Rough figures, taken from calculations and perturbed at random

α-Al2O3 (R-3c), interstitial H next to interstitial O | approximate HSE06 | binding energy (positive if they attract) (H_i(+1) + O_i(+1) → H_i–O_i(+2)): -0.63 eV
ordered Hf0.5Zr0.5O2 (#7), aluminum on the hafnium site adjacent to titanium on the hafnium site, ordered mixed crystal | approximate HSE06 (remark: Al_Hf–Ti_Hf can rearrange into a lower defect) | binding energy (positive if they attract) (Al_Hf(-1) + Ti_Hf(-1) → Al_Hf–Ti_Hf(-2)): -0.02 eV
4H-carborundum (#186), chlorine on the carbon site adjacent to a silicon antisite on the carbon site | approximate HSE06 | binding energy (positive if they attract) (Cl_C(-1) + Si_C(0) → Cl_C–Si_C(-1)): -0.35 eV
quartz (silicon(IV) oxide) (#154), boron on the silicon site adjacent to nitrogen on the oxygen site | approximate HSE06 | binding energy (positive if they attract) (between neutral defects): 1.64 eV